* AlAs (F-43m), C on As's site: ML-r²SCAN with HSE06 band edges (remark: further charges may be stable) (0/−1) acceptor level above the valence band 0.07 eV
* O$_4$SSr (No. 62), point defect $\mathrm{Hf_{O}}$: ML-r²SCAN with HSE06 band edges (remark: further charges may be stable) (0/−1) acceptor level above the valence band 5.43 eV